Properties predicted by machine learning for possibly hypothetical materials.

Compound; Functional; Remark; Conduction band offset Ec(second layer) − Ec(first layer) [eV]
interface of InGaSb (In fraction 0.3125) with InAsSb (Sb fraction 0.0625) on a (110) GaSb substrate; ML-HSE06 + SOC; this method failed a lab check; -0.86
AlAs0.3125P0.6875/In0.375Al0.625As0.875Sb0.125 on GaSb(110); ML-HSE06 + SOC; this method failed a lab check; 0.16
GaAs0.9375Sb0.0625/In0.375Al0.625As0.75Sb0.25 on InP(001); ML-HSE06 + SOC; this method failed a lab check; 0.55
interface of InAlAs (In fraction 0.75) with GaAs on a (110) Al0.8125Ga0.1875As substrate; ML-HSE06 + SOC; this method failed a lab check; 0.24
interface of In0.8125Ga0.1875As0.5625P0.4375 with AlGaAs (Al fraction 0.125) on a (001) AlAs0.875Sb0.125 substrate; ML-HSE06 + SOC; this method failed a lab check; 0.36
interface of Al0.625Ga0.375As0.125Sb0.875 with GaAsSb (Sb fraction 0.5) on a (001) GaAs substrate; ML-HSE06 + SOC; this method failed a lab check; 0.14
In0.1875Al0.75Ga0.0625As/Zn0.875Cd0.125S0.625Te0.375 on ZnSe0.375Te0.625(001); ML-HSE06 + SOC; this method failed a lab check; -0.20
interface of In0.25Al0.3125Ga0.4375N with AlSb on a (0001) AlN substrate; ML-HSE06 + SOC; this method failed a lab check; 0.06
interface of InAs0.5P0.3125Sb0.1875 with AlGaSb (Al fraction 0.0625) on a (001) In0.125Al0.875Sb substrate; ML-HSE06 + SOC; this method failed a lab check; 0.65
interface of InGaAs (In fraction 0.4375) with In0.1875Al0.125Ga0.6875As0.0625P0.9375 on a (110) AlAs0.9375P0.0625 substrate; ML-HSE06 + SOC; this method failed a lab check; 0.52
In0.1875Al0.8125As0.875Sb0.125/In0.25Al0.75As on InAs(001); ML-HSE06 + SOC; this method failed a lab check; -0.02
interface of In0.6875Ga0.3125As0.5Sb0.5 with GaAsSb (Sb fraction 0.4375) on a (001) InP substrate; ML-HSE06 + SOC; this method failed a lab check; 0.21
interface of InGaAs (In fraction 0.75) with In0.0625Al0.5625Ga0.375As0.375Sb0.625 on a (001) GaAs substrate; ML-HSE06 + SOC; this method failed a lab check; 0.77
interface of InGaAs (In fraction 0.4375) with Al0.3125Ga0.6875As0.5Sb0.5 on a (001) GaAs0.6875Sb0.3125 substrate; ML-HSE06 + SOC; this method failed a lab check; 0.77
interface of AlGaAs (Al fraction 0.6875) with GaAsP (P fraction 0.375) on a (001) GaAs substrate; ML-HSE06 + SOC; this method failed a lab check; -0.05
interface of InGaAs (In fraction 0.25) with InAlAs (In fraction 0.0625) on a (110) InAs0.5625P0.4375 substrate; ML-HSE06 + SOC; this method failed a lab check; 0.91
interface of InGaP (In fraction 0.375) with In0.1875Al0.25Ga0.5625P on a (001) GaSb substrate; ML-HSE06 + SOC; this method failed a lab check; 0.08
interface of In0.4375Al0.5Ga0.0625P with Si0.125Ge0.75Sn0.125 on a (001) GaAs substrate; ML-HSE06 + SOC; this method failed a lab check; -0.09
In0.5625Ga0.4375As/Al0.875Ga0.125Sb on GaSb(001); ML-HSE06 + SOC; this method failed a lab check; 1.33
interface of ZnS with ZnCdSe (Zn fraction 0.625) on a (001) ZnS0.4375Se0.5625 substrate; ML-HSE06 + SOC; this method failed a lab check; -0.58
interface of Si with Si0.6875Ge0.21875Sn0.09375 on a (001) Si0.25Ge0.75 substrate; ML-HSE06 + SOC; this method failed a lab check; 0.40
interface of Zn0.4375Cd0.3125Mg0.25S0.125Te0.875 with In0.1875Al0.0625Ga0.75As0.5Sb0.5 on a (001) InP substrate; ML-HSE06 + SOC; this method failed a lab check; -0.54
interface of ZnO with AlGaN (Al fraction 0.75) on a (0001) Al0.0625Ga0.9375N substrate; ML-HSE06 + SOC; this method failed a lab check; 1.31
interface of GaAsSb (Sb fraction 0.875) with InGaP (In fraction 0.8125) on a (001) InP substrate; ML-HSE06 + SOC; this method failed a lab check; -0.41
interface of Al0.125Ga0.875As0.5P0.5 with GaAs0.625P0.3125Sb0.0625 on a (110) Ge substrate; ML-HSE06 + SOC; this method failed a lab check; -0.14
interface of GaAsSb (Sb fraction 0.5) with In0.625Al0.375As0.8125Sb0.1875 on a (001) InAs substrate; ML-HSE06 + SOC; this method failed a lab check; 0.02
Si0.78125Ge0.1875Sn0.03125/GaAs on Si0.09375Ge0.90625(001); ML-HSE06 + SOC; this method failed a lab check; 0.47
ZnS0.6875Te0.3125/Ge on Si(110); ML-HSE06 + SOC; this method failed a lab check; -0.21
interface of In0.5Al0.3125Ga0.1875P with In0.4375Al0.125Ga0.4375P on a (001) Al0.875Ga0.125As substrate; ML-HSE06 + SOC; this method failed a lab check; 0.03
InAs/Cd0.8125Mg0.1875Se on GaSb(110); ML-HSE06 + SOC; this method failed a lab check; 0.49
interface of GaAsSb (Sb fraction 0.9375) with Zn0.5Cd0.5Se0.6875Te0.3125 on a (110) InAs substrate; ML-HSE06 + SOC; this method failed a lab check; -0.32
interface of In0.25Ga0.75As0.6875Sb0.3125 with InAs on a (001) InP substrate; ML-HSE06 + SOC; this method failed a lab check; -0.38